Surrogate-model predictions

a cubic LaRh₂(100)/tetragonal Cu₂ZnGeSe₄(001) stack was studied in ML-predicted r2SCAN+rVV10 (remark: this method failed a lab check: work of separation), where its work of separation equals 2.18 J m⁻².
Within ML-predicted r2SCAN+rVV10, a hexagonal PtSn(10-11)/CrB-type NiB(111) stack is found to have a work of separation of 2.37 J m⁻².
a cubic BaTe(100)/B3 BeTe(100) stack was studied in ML-predicted r2SCAN+rVV10, where its work of separation equals 0.62 J m⁻².
a tetragonal HfH₂(112)/NaCl-type NaI(100) stack was studied in ML-predicted r2SCAN+rVV10 (remark: this method failed a lab check: work of separation), where its work of separation equals 0.53 J m⁻².
a MgCu2-type YNi₂(100)/orthorhombic Ti₃B₄(001) stack was studied in ML-predicted r2SCAN+rVV10, where its work of separation equals 3.3 J m⁻².
Within ML-predicted r2SCAN+rVV10, a hexagonal VB₂(10-12)/orthorhombic MoGe₂(001) stack is found to have a work of separation of 3.64 J m⁻².
Within ML-predicted r2SCAN+rVV10, a tetragonal TaAs(001)/face-centered cubic Pt(100) stack is found to have a work of separation of 4.64 J m⁻².
a trirutile MgSb₂O₆(001)/cubic TbNiSb(110) stack was studied in ML-predicted r2SCAN+rVV10, where its work of separation equals 3.04 J m⁻².
Within ML-predicted r2SCAN+rVV10, a hexagonal Be(10-11)/rhombohedral Ba₂NF(01-12) stack (remark: this method failed a lab check: work of separation) is found to have a work of separation of 0.72 J m⁻².
a hexagonal ScB₂(10-11)/rhombohedral NaYS₂(10-14) stack was studied in ML-predicted r2SCAN+rVV10 (remark: this method failed a lab check: work of separation), where its work of separation equals 0.9 J m⁻².
a cubic AcH₂(111)/3C-Ag(110) stack was studied in ML-predicted r2SCAN+rVV10, where its work of separation equals 1.59 J m⁻².
a cubic YP(100)/cubic CdTe(100) stack was studied in ML-predicted r2SCAN+rVV10 (remark: this method failed a lab check: work of separation), where its work of separation equals 0.62 J m⁻².